Surrogate-model predictions for materials that may not exist

beta-ThCl4, Nb_{Th} defect by ML-HSE06 hybrid DFT (remark: further charges may be stable) => trap level Et − Ev (0/−1) 2.87 eV